formula & symmetry & theory & electron-phonon resistivity at 300 K [micro-ohm cm] \\
\hline
tetragonal InTc₇ & I4/mmm, no. 139 & ML-PBEsol & 28.1 \\
NaHf4Ti4N5 & P1 & ML-PBEsol & 40.8 \\
Zr3MnSn2GeIr2 & P1 & ML-r2SCAN & 112 \\
orthorhombic ScHf₃N₂ & Ibam, no. 72 & ML-r2SCAN & 48 \\
cubic GaSn & P2₁3, no. 198 & ML-r2SCAN & 22.9 \\
tetragonal Zn₅Mg₂ & I4/mmm, no. 139 & ML-PBEsol & 8.6 \\
rhombohedral Bi₂TeSe & R3̄m, no. 166 & ML-PBEsol + spin-orbit coupling & 30.3 \\
Na3Ta10W6N15 & Cmmm & ML-r2SCAN & 34.8 \\
tetragonal Al₂SiSnPt₂ & P4₂/mmc, no. 131 & ML-PBEsol & 11.6 \\
orthorhombic Ru₂ZrO₅ & Cmcm, no. 63 & ML-r2SCAN & 71 \\
tetragonal In₅RhLa & P4/mmm, no. 123 & ML-r2SCAN & 14.2 \\
hexagonal TaSmAs₄ & P6/mmm, no. 191 & ML-PBEsol & 42.1 \\
hexagonal RuAs (ruthenium arsenide) & P6₃/mmc, no. 194 & ML-PBEsol + spin-orbit coupling & 37.8 \\
La2Ni17 & P6/mmm & ML-r2SCAN & 19.7 \\
trigonal Al₂MoSc₃ & P3̄m1, no. 164 & ML-r2SCAN & 48 \\
rhombohedral Hf₃Te₄ & R3̄m, no. 166 & ML-PBEsol & 86 \\